Estimates from a network trained on simulations for materials that may not exist:

RbBe2BO3F2 (#167) | ML-HSE06 | below-gap reflectance 0.0356
KRbSe (#62) | ML-r2SCAN+rVV10 shifted to the HSE06 gap | maximum theoretical PV efficiency for a 0.5-micrometer-thick absorber (direct absorption only) 2.7 %
Zr3Zn2O8 (#12) | ML-r2SCAN | total infrared absorption intensity 12933 km/mol
Rb3V2Br9 (P63/mmc) | ML-r2SCAN+U+rVV10 | electron eff. mass (ab plane) 5.4 m_e